Estimates from a network trained on simulations for materials that may not exist (not simulated directly):

the GaTe bilayer was studied in ML-r2SCAN+rVV10 (remark: this method failed a lab check), where its W_sep equals 0.232 J/m².
the CdSe–AlₓGa₁₋ₓAs (x = 0.3125) heterointerface, pseudomorphic on InAs(001) was studied in ML-HSE06 + SOC (remark: this method failed a lab check), where its barrier height for holes going from CdSe to Al₀.₃₁₂₅Ga₀.₆₈₇₅As equals -0.93 eV.
Within ML-r2SCAN, IrVTa (space group P6/mmm, No. 191) is found to have a bare plasma frequency ω_pl of 3.58 eV.
Within ML-HSE06, the (1̄11) surface of W₂CuNdO₈ (space group P1̄, No. 2) (from the bulk band edges) (remark: 4f levels left out) is found to have a valence band maximum below the vacuum level of 6.43 eV.
F on Se's site in TeSe (space group P1) was studied in ML-DD-RSH-CAM (remark: further charges may be stable), where its (0/+) CTL above the VBM equals 0.49 eV.
Within ML-HSE06, the (111̄) surface of Lu₂Gd₄Si₄O₁₇ (space group P2₁/c, No. 14) (from the bulk band edges) is found to have a valence band maximum below the vacuum level of 7.93 eV.
MoBSe (space group R3̄m, No. 166) was studied in ML-rev-vdW-DF2, where its estimated energy band gap equals 0.00 eV.
Within ML-r2SCAN, the (100) surface of YTi2Nb6Pb2 (space group Fm-3m) is found to have a surface formation energy of 1.54 J/m².